Surrogate-model predictions for known or invented materials (not first-principles results)

1. 1L ZrNCl/Os (10-10) interface: ML-r2SCAN+rVV10 with HSE06 band edges (remark: this method failed a lab check) Schottky barrier height for electrons 0.21 eV